Machine-learning estimates, not calculations

* cubic YH2(111)/orthorhombic V2B3(010) stack: ML-predicted r2SCAN+rVV10 work of separation 2.73 J/m²
* P6/mmm YB2(10-11) on Fm-3m ScS(100): ML-predicted r2SCAN+rVV10 work of separation 1.39 J/m²
* P63/mmc La(0001) on P4/mmm MnAl(001): ML-predicted r2SCAN+rVV10 work of separation 2.63 J/m²
* rhombohedral BiFeO3(11-20)/tetragonal AlGaAs2(100) [zincblende (110)] stack: ML-predicted r2SCAN+rVV10 work of separation 1.89 J/m²
* orthorhombic CaBr2(010)/hexagonal CdS(10-10) stack: ML-predicted r2SCAN+rVV10 work of separation 0.63 J/m²
* C2/m CoGe(001) on I4/mcm W2B(101): ML-predicted r2SCAN+rVV10 work of separation 4.78 J/m²
* cubic LuMg(111)/orthorhombic RuB2(100) stack: ML-predicted r2SCAN+rVV10 work of separation 3.76 J/m²
* cubic Mo(110)/cubic Li2Te(111) stack: ML-predicted r2SCAN+rVV10 (remark: this method failed a lab check: work of separation) work of separation 0.98 J/m²
* cubic YRh2(111)/trigonal Mg4Nb2O9(0001) stack: ML-predicted r2SCAN+rVV10 (remark: this method failed a lab check: work of separation) work of separation 2.49 J/m²
* C2/c SrGa4O7(001) on Fm-3m PbTe(110): ML-predicted r2SCAN+rVV10 work of separation 0.94 J/m²
* TiO2(110) (P42/mnm)/tetragonal Sr4P2O(110) stack: ML-predicted r2SCAN+rVV10 work of separation 1.01 J/m²
* orthorhombic Na2PtO2(011)/hexagonal AlN(10-10) stack: ML-predicted r2SCAN+rVV10 work of separation 2.05 J/m²
* cubic Mo3Si(110)/monoclinic TaAs2(20-1) stack: ML-predicted r2SCAN+rVV10 work of separation 3.48 J/m²
* Cd(0001) on HfSi(111) (FeB structure): ML-predicted r2SCAN+rVV10 (remark: this method has passed no lab check, and failed one on pairs that react) work of separation 1.62 J/m²
* Pnnm OsSb2(110) on P-4m2 CdZnTe2(112) [zincblende (110)]: ML-predicted r2SCAN+rVV10 work of separation 0.54 J/m²
* orthorhombic GdScO3(100)/cubic K3OI(100) stack: ML-predicted r2SCAN+rVV10 work of separation 1.45 J/m²
* hexagonal Zr(10-11)/hexagonal Mg(10-10) stack: ML-predicted r2SCAN+rVV10 work of separation 2.23 J/m²
* hexagonal LaSeF(0001)/cubic InP(111)A stack: ML-predicted r2SCAN+rVV10 work of separation 0.94 J/m²
* tetragonal W5Si3(101)/rhombohedral HgIn(01-12) stack: ML-predicted r2SCAN+rVV10 work of separation 2.06 J/m²
* C2/m Pt3Si(110) on Cmcm MgTi2O5(110): ML-predicted r2SCAN+rVV10 (remark: this method failed a lab check: work of separation) work of separation 1.18 J/m²
* hexagonal Cr2AlC(0001)/tetragonal CuAu(001) stack: ML-predicted r2SCAN+rVV10 work of separation 3.94 J/m²
* Ce(001) on top of FeB-structured ZrSi(210): ML-predicted r2SCAN+rVV10 (remark: this method has passed no lab check, and failed one on pairs that react) work of separation 2.32 J/m²
* tetragonal CuAlS2(101)/trigonal Se(10-10) stack: ML-predicted r2SCAN+rVV10 work of separation 0.39 J/m²
* cubic HoRh(110)/rhombohedral RhF3(01-12) stack: ML-predicted r2SCAN+rVV10 (remark: this method failed a lab check: work of separation) work of separation 3.83 J/m²